ML-r²SCAN+rVV10 with HSE06 band edges gives the Pt(001)–CeO2(111) interface an electron barrier of 0.96 eV.
ML-r²SCAN with HSE06's shift predicts that amorphous Al72Ti28 oxide (remark: a learned potential made the glass; this method failed a lab check) has an estimated Tauc gap of 4.32 eV.
ML-r2SCAN gives the (01-14) facet of Zr9O2N4 in P-3c1 a work function of 2.94 eV.
ML-r²SCAN+rVV10 gives ML MoSSe (S side down) on an Al(100) electrode a unrelaxed work of separation of 0.49 J/m².